# Estimates from a network trained on simulations for possibly hypothetical materials (not first-principles results)

| crystal | space group | theory | Δn at 589 nm |
|---|---|---|---|
| monoclinic MoN₃Sc | P2₁/m, no. 11 | ML-r2SCAN shifted to the HSE06 gap | 0.34 |
| triclinic CaCuO₈Sb₂Sr | P-1, no. 2 | ML-r2SCAN shifted to the HSE06 gap | 0.086 |
| rhombohedral Cl₆Na₂RhTl | R-3, no. 148 | ML-r2SCAN+rVV10 shifted to the HSE06 gap | 0.0164 |
| monoclinic AgInO₈W₂ | C2/m, no. 12 | an ML model of an independent-particle absorption spectrum (r2SCAN, shifted to HSE06's gap) | 0.109 |
| trigonal Bi₄Gd₂O₉ | P-3c1, no. 165 | ML-r2SCAN shifted to the HSE06 gap+SOC | 0.060 |
| orthorhombic MgNa₂Te₂ | Ibam, no. 72 | ML-r2SCAN shifted to the HSE06 gap | 0.045 |
| triclinic ordered K₁.₂Rb₀.₈LiPaS₄ | P-1, no. 2 | ML-r2SCAN+rVV10 shifted to the HSE06 gap | 0.164 |
| Pb4O5C2 | P1 | ML-r2SCAN shifted to the HSE06 gap | 0.201 |
| orthorhombic NaO₄Rb₂V | Pmmn, no. 59 | ML-r2SCAN shifted to the HSE06 gap | 0.0207 |
| rhombohedral F₆MgPo | R-3, no. 148 | ML-r2SCAN shifted to the HSE06 gap | 0.0063 |
| Cs3La2YTe6 | C2/m | ML-r2SCAN+rVV10 shifted to the HSE06 gap | 0.194 |
| tetragonal ordered RbNaCdTe₁.₇₅S₀.₂₅ | I-4m2, no. 119 | ML-r2SCAN+rVV10 shifted to the HSE06 gap | 0.059 |
| tetragonal BiBr₅Tl₂ | I4mm, no. 107 | ML-r2SCAN+rVV10 shifted to the HSE06 gap | 0.106 |
| monoclinic GaP₂Sc | P2, no. 3 | an ML model of an independent-particle absorption spectrum (r2SCAN+rVV10, shifted to HSE06's gap) | 0.33 |
| Ba2NaRhH6 | P-3m1 | ML-r2SCAN shifted to the HSE06 gap | 0.67 |
| monoclinic Cl₂Cr₆CuH₆N₄ | P2₁, no. 4 | ML-r2SCAN+rVV10 shifted to the HSE06 gap | 0.39 |